Surrogate-model predictions

Ge on In's site next to Te on O's site in bixbyite In2O3 (space group Ia-3) was studied in surrogate HSE06, where its E_bind for neutral defects (positive = bound) equals 0.61 eV.
Within ML-predicted HSE06, a Si-for-Ge substitution adjacent to a Sr-for-Ge substitution in rutile germanium dioxide (remark: shallow levels aren't counted) is found to have a (+1/0) defect level above the top of the valence band of 0.51 eV.
C on N's site next to Fe on Si's site in beta-Si3N4 (space group P63/m) was studied in ML-HSE06, where its E_bind for (C_N–Fe_Si)⁰ from C_N⁰ + Fe_Si⁰ (positive = bound) equals 1.22 eV.
Within ML-estimated HSE06, a F-for-Ge substitution adjacent to a P-for-Si substitution in zinc-blende Si0.5Ge0.5 (space group F-43m) (chemically ordered alloy) is found to have an E_bind for (F_Ge–P_Si)⁺² from F_Ge⁺¹ + P_Si⁺¹ (positive = bound) of 0.69 eV.
A Ga-for-O substitution adjacent to a Sr-for-Zr substitution in monoclinic zirconia (space group P2_1/c) was studied in surrogate HSE06, where its E_bind for (Ga_O–Sr_Zr)⁻⁴ from Ga_O⁻² + Sr_Zr⁻² (positive = bound) equals -0.59 eV.
Fe migration by the interstitial mechanism in LiTaO3 (space group R3c) (rhombohedral, charge +2) was studied in ML-predicted r²SCAN, where its migration barrier equals 1.61 eV.
Cu migration by the interstitial mechanism in GaAs (space group F-43m) (zinc-blende, charge +2) was studied in estimated r²SCAN, where its migration barrier equals 0.39 eV.
A Ge-for-Si substitution adjacent to a Fe interstitial defect in 3C-silicon carbide (space group F-43m) was studied in ML-predicted HSE06, where its E_bind for p-type limit, EF = Ev (positive = bound) equals -0.09 eV.